Machine-learning estimates for known or invented materials (not calculations):

Cs1 La4 Rb2 Te8 Tl1 (C2/m, monoclinic), temperature: 300; ML-r²SCAN+rVV10; mean κ_lat at 300 K with no phonon–isotope scattering (r2SCAN phonon BTE) 0.77 W/mK
lanthanum platinum germanide La2PtGe3 (P-3m1, trigonal), (02-21) surface; ML-r²SCAN; work function φ 3.50 eV
strontium gold nitride Sr7Au2N2 (C2/m, monoclinic); ML-r²SCAN; plasma frequency 1.92 eV
Sr3Mg8Zn3 intermetallic (Immm, orthorhombic), (0 1 1) surface; ML-RPBE; adsorption energy of atomic oxygen at the GGA-RPBE level -2.08 eV
amorphous indium germanium oxide (Ge/(In+Ge) = 0.04); ML-r²SCAN+rVV10 (remark: a learned potential made the glass); modulus of elasticity 108 GPa
cobalt palladium boride Co7Pd2B (Cmcm, orthorhombic), (0 1 0) surface; ML-r²SCAN; surface energy per unit area 1.77 J m⁻²
thoreaulite (SnTa2O6), substitutional titanium on the tantalum site, under the most favorable growth conditions for the defect; ML-r²SCAN with HSE06 band edges (remark: further charges may be stable); energy of defect formation with the Fermi level at the gap centre 0.07 eV
calcium yttrium scandium nitride Ca4YScN4 (P3m1, trigonal); ML-r²SCAN, from the Fermi surface; average plasma frequency ωp 2.17 eV
R-3m TlBiTe2(01-12) on an I41/amd Mg2NF(001) substrate; ML-r²SCAN+rVV10 (remark: this method failed a lab check); work of separation (WoS) 0.51 J m⁻²
O26 P6 Sc10 (P-3, trigonal), for T = 300 K; ML-r²SCAN; isotopically pure lattice thermal conductivity 2.75 W/mK
yttrium uranium sulfide Y4US2 (Cmcm, orthorhombic), (1 0 0) surface; ML-r²SCAN; work function φ 3.02 eV
lanthanum cobalt germanide La2CoGe2 (C2/m, monoclinic); ML-GGA-PBEsol; electrical resistivity at 300 K 178 uOhm cm
Fm-3m Ca(110) on a R-3m Sb2Te3(0001) substrate; ML-r²SCAN+rVV10 (remark: this method failed a lab check); work of separation (WoS) 1.91 J m⁻²
barium gallium iridium oxide BaGaIrO6 (P312, trigonal); ML-HSE06; optical dielectric constant 5.69
Ba0.5Pb0.5Hf0.25Sn0.75O3/SrxPb1−xZrO3 (x = 0.5) interface, strained to LaScO3 (001); an ML model of a dielectric-dependent hybrid with spin–orbit coupling (remark: this method failed a lab check); ΔEc (Sr0.5Pb0.5ZrO3 relative to Ba0.5Pb0.5Hf0.25Sn0.75O3) 0.76 eV
amorphous W–Co–Hf (54 at.% W, 23 at.% Co and 23 at.% Hf); ML-r²SCAN (remark: a learned potential made the glass); material density 15.77 g/cc
zinc tin selenide Zn2SnSe4 (I-4, tetragonal); ML-r²SCAN (remark: without LO-TO splitting); highest Γ-point phonon frequency 236 1/cm
As1 Ga1 O4 (P3121, trigonal), As–Ga antisite pair, charge: 0; ML-r²SCAN; formation energy of a pair of neighbouring anti-site defects 3.14 eV
Ti2Al4CoIr2 intermetallic (Fmmm, orthorhombic); ML-r²SCAN; elastic shear modulus 82 GPa
hafnium nitride Hf3N2 (R-3m, rhombohedral), (01-12) surface; ML-r²SCAN; work function φ 3.44 eV
AlN(000-1)/TiCu2Al interface; ML-r²SCAN with HSE06 band edges (remark: this method failed a lab check); Schottky barrier height for electrons 2.32 eV
Ba2 C6 O11 (Pnnm, orthorhombic), substitutional bromine on the oxygen site, under the most favorable growth conditions for the defect; ML-r²SCAN with HSE06 band edges (remark: further charges may be stable); energy of defect formation with the Fermi level at the gap centre 1.91 eV
β-Y2O3/β-Al0.25In0.5Ga1.25O3 on β-Al0.75Ga1.25O3(010); an ML model of a dielectric-dependent hybrid with spin–orbit coupling (remark: this method failed a lab check); ΔEv (β-Y2O3 relative to β-Al0.25In0.5Ga1.25O3) -0.08 eV
zirconium indium nitride Zr3InN (R-3, rhombohedral); ML-r²SCAN; electrical resistivity at 300 K 54 uOhm cm
As1 Bi1 O4 (Cmcm, orthorhombic), vacancy on the oxygen sublattice; ML-DD-RSH-CAM (remark: further charges may be stable); (0/+1) thermodynamic transition level above the valence band edge 2.17 eV
fcc Rh, dilute Fe impurity; ML-r²SCAN; solution energy E_sol (elemental solute reference) -0.39 eV
silver scandium selenide AgScSe2 (I41/amd, tetragonal); ML-r²SCAN; predicted band gap 0.53 eV
amorphous indium silicon oxide (Si/(In+Si) = 0.03); ML-r²SCAN+rVV10 (remark: a learned potential made the glass); material density 6.77 g/cc
Fe5GaSb (P4/mmm); ML-r²SCAN; elastic shear modulus 47.1 GPa
Mg1 O6 Pt1 Te1 (P312, trigonal); ML-r²SCAN; predicted band gap 2.52 eV
Ama2 Sr2SnS4(100) on R3m GeTe(11-20), fit 2; ML-r²SCAN+rVV10 with HSE06 band edges; ΔEv (Sr2SnS4 relative to GeTe) -1.93 eV
praseodymium zinc zirconium oxide Pr2ZnZrO6 (R3, rhombohedral); ML-r²SCAN; static relative permittivity 27.1